Learned estimates of DFT results for materials that may not exist:

ML-r2SCAN+rVV10 with HSE06 band edges gives F on Se's site in InSe in P63/mmc (in the growth that favours it most) (remark: further charges may be stable) a formation energy with Fermi level in mid gap of 1.1 eV.

ML-r2SCAN with HSE06 band edges predicts that an Al vacancy in Al₃O₁₂Sr₂TaY₂ in Pc, monoclinic (in the growth limit that most favours this defect) (remark: further charges may be stable) has a formation energy with Fermi level in mid gap of 1.1 eV.

ML-r2SCAN+rVV10 with HSE06 band edges gives Cr on Ga's site in Ga2SiTe5 in Imm2 (in the growth that favours it most) (remark: further charges may be stable) a formation energy with Fermi level in mid gap of 1.1 eV.

ML-r2SCAN with HSE06 band edges gives a C vacancy in AlC₂P in Pmc2₁, orthorhombic (in the growth limit that most favours this defect) (remark: further charges may be stable) a formation energy with Fermi level in mid gap of 2.7 eV.

ML-r2SCAN+rVV10 with HSE06 band edges gives Ba vacancy in Ba4SrTe5 in I4/mmm (in the growth that favours it most) (remark: further charges may be stable) a formation energy with Fermi level in mid gap of 1.3 eV.

ML-r2SCAN with HSE06 band edges predicts that an In-on-Si substitution in Al₄AsGaSe₃Si₃ in P4₂/nnm, tetragonal (in the growth limit that most favours this defect) (remark: further charges may be stable) has a formation energy with Fermi level in mid gap of 1.1 eV.

ML-r2SCAN with HSE06 band edges predicts that a Tb-on-Ag substitution in AgOScTe in P3̄m1, trigonal (in the growth limit that most favours this defect) (remark: further charges may be stable) has a formation energy with Fermi level in mid gap of 3.5 eV.

ML-r2SCAN with HSE06 band edges predicts that a Ba vacancy in Ba₄Nb₂O₁₂Se in R3m, rhombohedral (in the growth limit that most favours this defect) (remark: further charges may be stable) has a formation energy with Fermi level in mid gap of 1.7 eV.

ML-r2SCAN with HSE06 band edges gives the O self-interstitial in LaNbO₄ in P1̄, triclinic (in the growth limit that most favours this defect) (remark: further charges may be stable) a formation energy with Fermi level in mid gap of 1.4 eV.

ML-r2SCAN with HSE06 band edges gives a Sc-on-Li substitution in KLi₄NbO₅ in P1̄, triclinic (in the growth limit that most favours this defect) (remark: further charges may be stable) a formation energy with Fermi level in mid gap of 0.5 eV.

ML-r2SCAN with HSE06 band edges predicts that a N-on-Se substitution in GeIrSe in P2₁, monoclinic (in the growth limit that most favours this defect) (remark: further charges may be stable) has a formation energy with Fermi level in mid gap of 3.4 eV.

ML-r2SCAN with HSE06 band edges gives an Al-on-Zn substitution in O₂SrZn in Pnma, orthorhombic (in the growth limit that most favours this defect) (remark: further charges may be stable) a formation energy with Fermi level in mid gap of -0.3 eV.

an ML model of the study of a defect (r2SCAN, against HSE06's band edges) gives a Fe-on-Si substitution in CdN₂Si in Pna2₁, orthorhombic (remark: further charges may be stable) a defect's formation energy in mid-gap, under the growth that favours it of 2.0 eV.

ML-r2SCAN with HSE06 band edges gives a Cu vacancy in AgBr₃CuGe in Cc, monoclinic (in the growth limit that most favours this defect) (remark: further charges may be stable) a formation energy with Fermi level in mid gap of -0.2 eV.

an ML model of the study of a defect (r2SCAN, against HSE06's band edges) predicts that a vanadium-on-C substitution in C₁₂H₁₀N₄ in P2₁/c, monoclinic (remark: further charges may be stable) has a defect's formation energy in mid-gap, under the growth that favours it of 4.5 eV.

an ML model of the study of a defect (r2SCAN, against HSE06's band edges) predicts that interstitial H in YMnNb3O8 in P42/mnm (remark: further charges may be stable) has a defect's formation energy in mid-gap, under the growth that favours it of 1.0 eV.

an ML model of the study of a defect (r2SCAN+rVV10, against HSE06's band edges) predicts that interstitial H in Ca4PoSe3 in R-3m (remark: further charges may be stable) has a defect's formation energy in mid-gap, under the growth that favours it of 1.5 eV.

ML-r2SCAN+rVV10 with HSE06 band edges gives an In-on-Cd substitution in CdTe in P6₄22, hexagonal (in the growth limit that most favours this defect) (remark: further charges may be stable) a formation energy with Fermi level in mid gap of 0.0 eV.

ML-r2SCAN+rVV10 with HSE06 band edges gives a Ba vacancy in Ba₃STe₂ in Cc, monoclinic (in the growth limit that most favours this defect) (remark: further charges may be stable) a formation energy with Fermi level in mid gap of 1.5 eV.

ML-r2SCAN+rVV10 with HSE06 band edges gives a Hf-on-Tl antisite defect in CuHfSe₃Tl in Cmcm, orthorhombic (in the growth limit that most favours this defect) (remark: further charges may be stable) a formation energy with Fermi level in mid gap of 2.1 eV.

an ML model of the study of a defect (r2SCAN+rVV10, against HSE06's band edges) predicts that Ti on Nb's site in NbSe2Cl2 in P-1 (remark: further charges may be stable) has a defect's formation energy in mid-gap, under the growth that favours it of 0.3 eV.

an ML model of the study of a defect (r2SCAN+rVV10, against HSE06's band edges) gives interstitial As in Bi4As2Te3 in P-3m1 (remark: further charges may be stable) a defect's formation energy in mid-gap, under the growth that favours it of 1.3 eV.

ML-r2SCAN with HSE06 band edges predicts that N on O's site in Al4SiO8 in C2/m (in the growth that favours it most) (remark: further charges may be stable) has a formation energy with Fermi level in mid gap of 1.6 eV.

ML-r2SCAN with HSE06 band edges predicts that interstitial H in AcVO4 in P-1 (in the growth that favours it most) (remark: further charges may be stable) has a formation energy with Fermi level in mid gap of 0.2 eV.